Estimated by a model fitted to DFT

estimated HSE06 gives substitutional calcium on the gallium sublattice next to interstitial chlorine in wurtzite GaN (remark: shallow levels aren't counted) a -1/-2 level relative to the VBM of 2.95 eV. ML-estimated HSE06 predicts that B on Ga's site next to interstitial F in zinc-blende GaP in F-43m has a binding energy of the -1 complex of 0.13 eV. ML-HSE06 gives the 1NN complex of P occupying one O site with Be substituting for Al in θ-Al2O3 a pair binding energy for a Fermi level at mid-gap of 0.43 eV. estimated HSE06 gives Mg on In's site next to interstitial Mn in bixbyite In2O3 (remark: shallow levels aren't counted) a ε(+3/+2) − E_V of 0.77 eV. estimated HSE06 gives the nearest-neighbour configuration of one Mn atom in an interstitial position and the W-on-Al substitution in 2H-AlN a pair binding energy (W_Al(+1) + Mn_i(+1) → W_Al–Mn_i(+2)) of 0.5 eV. ML-HSE06 predicts that a N_O substitution beside Al replacing a Si atom in α-quartz SiO2 has a binding energy (positive if they attract) (Al_Si(-1) + N_O(-1) → Al_Si–N_O(-2)) of -1.78 eV. ML-predicted HSE06 gives substitutional Al on the La site directly beside Cl on the O sublattice in hexagonal La2O3 a complex binding energy, Al_La(0) + Cl_O(+1) → Al_La–Cl_O(+1) of 0.95 eV. estimated HSE06 gives Cu on Ga's site next to In on Ga's site in beta-Ga2O3 a binding energy (positive if they attract) (Cu_Ga(0) + In_Ga(0) → Cu_Ga–In_Ga(0)) of 0.05 eV. ML-predicted HSE06 gives Mg occupying one Hf site in the first coordination shell of the Mn-on-Hf substitution in polar orthorhombic HfO2 in Pca21 a stabilization energy of the pair in Mg_Hf(-2) + Mn_Hf(+1) → Mg_Hf–Mn_Hf(-1) of 0.65 eV. ML-HSE06 gives H migration by the interstitial mechanism in SnO in P4/nmm (tetragonal, charge -1) a kinetic barrier to long-range diffusion of 0.62 eV. estimated r2SCAN gives S migration by the interstitial mechanism in SiC in P63mc (4H, charge +1) an activation energy for migration of 1.88 eV. ML-HSE06 predicts that interstitial Cu next to interstitial N in Si-I has a binding energy of the complex formed via Cu_i(+1) + N_i(+1) → Cu_i–N_i(+2) of 0.27 eV. ML-predicted HSE06 predicts that a vacant gallium site beside molybdenum replacing a gallium atom in zinc-blende GaAs in F-43m has a complex binding energy, Mo_Ga(+1) + v_Ga(0) → Mo_Ga–v_Ga(+1) of 0.77 eV. ML-predicted HSE06 gives S substituting for O as a nearest neighbour of substitutional Ge on the Zn site in wurtzite ZnO an energy lowering upon pairing, Ge_Zn(+1) + S_O(0) → Ge_Zn–S_O(+1) of 0.02 eV. ML-HSE06 gives a complex of a Mg atom occupying a Sn site and Si in place of one Sn atom in rutile SnO2 a charge-conserving binding energy for Mg_Sn(0) + Si_Sn(0) → Mg_Sn–Si_Sn(0) of 0.93 eV. ML-HSE06 gives Hf at a site normally held by Zn in the first coordination shell of one Ca atom in place of a host Ga atom in InGaZnO4 in P2/m (an ordered alloy) a binding energy when E_F lies at the conduction band's bottom of 0.79 eV. ML-r2SCAN predicts that C on interstitial sites, q = +4 in Cu2O in Pn-3m (cuprite) has a diffusion barrier of 1.16 eV. estimated HSE06 gives substitutional P on the Ge site next to one Cu atom in place of a host Ge atom in α-quartz GeO2 a binding energy of the pair in charge state 0 of 1.32 eV. ML-predicted HSE06 gives substitutional Zn on the Mo site with one Fe atom in place of a host Mo atom as its nearest neighbour in bulk 2H-MoS2 (remark: shallow levels aren't counted) a ε(-1/-2) above the valence band maximum of 0.73 eV. ML-HSE06 gives Ti on the Ga sublattice immediately neighbouring the Ga vacancy in zinc-blende GaSb a binding energy at E_F = the valence band's top of 0.4 eV. ML-HSE06 gives Si occupying one B site directly beside In at a site normally held by B in bulk hexagonal BN a binding energy with pair and constituents neutral of 0.49 eV. estimated HSE06 predicts that molybdenum replacing a gallium atom paired with a Si_In substitution in CuAu-type InGaAs2 (an ordered alloy) (remark: shallow levels aren't counted) has a ε(+2/+1) above the valence band maximum of 0.23 eV. ML-estimated r2SCAN predicts that vacancy-assisted P on Zr sites (with V_Zr) in ZrN (rock-salt) has an activation energy for migration of 3.13 eV. surrogate HSE06 gives a complex of C in place of one Ge atom and an extra, interstitial Ni atom in Ge-I a binding energy (positive if they attract) (Fermi level at mid-gap) of 0.21 eV. ML-r2SCAN gives interstitial H diffusion in ZnTe in F-43m (zinc-blende, charge -1) a migration barrier of 0.86 eV. surrogate HSE06 predicts that a Be_La substitution next to an extra, interstitial fluorine atom in rhombohedral LaAlO3 has a complex binding energy, Be_La(-1) + F_i(0) → Be_La–F_i(-1) of 0.91 eV. ML-predicted HSE06 gives a complex of beryllium replacing a zirconium atom and silicon in place of one zirconium atom in monoclinic ZrO2 a pair binding energy at total charge +2 of 0.87 eV. ML-predicted HSE06 gives the F_As substitutional defect directly beside a vacant As site in cubic AlAs a binding energy (attraction positive) for F_As(0) + v_As(0) → F_As–v_As(0) of 1.1 eV. estimated HSE06 gives Mn on Ge's site next to interstitial O in SiGe, ordered as zinc blende (the real alloy is random) (remark: shallow levels aren't counted) a distance of the 0/-1 level below the conduction band of 0.38 eV. ML-HSE06 predicts that the Be_Mg-Ge_Mg pair in rock-salt MgO (remark: shallow levels aren't counted) has a transition level above valence band (+2/0) of 4.15 eV. ML-r2SCAN gives Cl_O + V_O complex, q = +1 in wurtzite BeO a rate-limiting migration barrier of 5.08 eV. ML-estimated r2SCAN predicts that C_O + V_O complex, q = 0 in zircon, ZrSiO4 has a migration energy of 2.26 eV.